# Predictions of a model fitted to DFT for real and hypothetical materials

* Ba0.5Pb0.5Ti0.5Ge0.5O3/Ba0.5Sr0.5Sn0.5Ti0.5O3 on SrTiO3(001): an ML model of a dielectric-dependent hybrid+SOC (remark: this method failed a lab check) valence band offset E<sub>v</sub>(Ba<sub>0.5</sub>Pb<sub>0.5</sub>Ti<sub>0.5</sub>Ge<sub>0.5</sub>O<sub>3</sub>) − E<sub>v</sub>(Ba<sub>0.5</sub>Sr<sub>0.5</sub>Sn<sub>0.5</sub>Ti<sub>0.5</sub>O<sub>3</sub>) 1.01 eV
* LiSnAsTe (space group I212121), As on Sn's site: ML-HSE06 (remark: further charges may be stable) (+1/0) donor level above the valence band 0.84 eV
* Na2Zn2CdSeS3 (space group C2/m): ML-r2SCAN+rVV10 hole effective mass 0.86 m_e
* BaMg<sub>2</sub>Sb<sub>2</sub> (barium magnesium antimonide) (space group P-3m1, #164), O<sub>Sb</sub>: ML-HSE06 (remark: further charges may be stable) (0/−1) acceptor level above the valence band 1.29 eV
* As2SeO2 (space group P21/c), (100) surface: ML-r2SCAN+rVV10 surface energy 0.21 J m⁻²
* tetragonal ZrO<sub>2</sub>(100)/cubic BaS(100) heterostructure: ML-r2SCAN+rVV10 with HSE06 band edges valence band offset E<sub>v</sub>(ZrO<sub>2</sub>) − E<sub>v</sub>(BaS) -1.65 eV
* rhombohedral GeSb<sub>2</sub>Te<sub>4</sub>(0001)/hexagonal ZnO(10-10) heterostructure: ML-r2SCAN+rVV10 with HSE06 band edges valence band offset E<sub>v</sub>(GeSb<sub>2</sub>Te<sub>4</sub>) − E<sub>v</sub>(ZnO) 1.68 eV
* HfV<sub>2</sub>Zr intermetallic (space group Immm, #71): ML-r2SCAN bulk modulus B<sub>0</sub> 98 GPa
* junction between BaSnO<sub>3</sub> and KTa<sub>x</sub>Sb<sub>1−x</sub>O<sub>3</sub> (x = 0.5), (001) orientation, at the in-plane lattice constant of KTa<sub>0.75</sub>Sb<sub>0.25</sub>O<sub>3</sub>: an ML model of a dielectric-dependent hybrid+SOC (remark: this method failed a lab check) conduction band offset E<sub>c</sub>(KTa<sub>0.5</sub>Sb<sub>0.5</sub>O<sub>3</sub>) − E<sub>c</sub>(BaSnO<sub>3</sub>) 1.35 eV
* La<sub>2</sub>Al<sub>2</sub>Ge (lanthanum aluminum germanide) (space group Pmm2, #25): ML-r2SCAN+rVV10 estimated electronic band gap 0.00 eV
* amorphous Cu64Y30Ta6 oxide: ML-r2SCAN+rVV10 (remark: a learned potential made the glass) material density 5.85 g/cm³
* BaMg<sub>3</sub> intermetallic (space group Pm-3m, #221), diffusion of interstitial magnesium, path: the easiest: ML-r2SCAN on a learned potential's paths barrier height for migration 0.18 eV
* CoV3O9 (space group C2/c): ML-r2SCAN static dielectric constant κ 10.8
* Mg<sub>2</sub>Rh<sub>2</sub>Ga intermetallic (space group P4/mbm, #127): ML-r2SCAN ω<sub>p</sub> 4.32 eV
* CaLaSb<sub>2</sub>O<sub>3</sub>N<sub>3</sub> (space group Pm, #6): ML-HSE06 estimated electronic band gap 2.42 eV
* GdTi(BO3)2 (space group P-1), neutral O vacancy, O-rich: ML-r2SCAN+U defect formation enthalpy ΔH<sub>f</sub> 6.50 eV
* Ge2PtSb3 (space group P6322), (11-20) surface: ML-RPBE hydrogen adsorption energy calculated with the RPBE functional -0.01 eV
* Rh-doped hcp-Co at 400 K: ML-r2SCAN intergranular segregation free energy -0.20 eV
* K<sub>8</sub>Rb<sub>12</sub>Au<sub>15</sub>Br<sub>5</sub> (potassium rubidium gold bromide) (space group P-1, #2): ML-r2SCAN ΔH<sub>f</sub> -0.73 eV atom⁻¹
* Lu6Mg3SiO15 (space group C2/c), (100) surface: ML-r2SCAN ionization potential (IP) 5.24 eV
* CuSiO<sub>3</sub> (space group C2/m, #12): ML-r2SCAN+U+rVV10 modulus of rigidity (G) 34.8 GPa
* Cs<sub>2</sub>U<sub>3</sub>Si<sub>8</sub> (cesium uranium silicide) (space group C2/m, #12): ML-HSE06 estimated electronic band gap 0.00 eV
* K<sub>8</sub>Y<sub>8</sub>Si<sub>7</sub>Ge (space group I4/mmm, #139): ML-r2SCAN estimated electronic band gap 0.00 eV
* NiSbPO<sub>6</sub> (space group P-31c, #163): ML-r2SCAN+U (remark: without LO-TO splitting) highest Γ-point phonon frequency 865 1/cm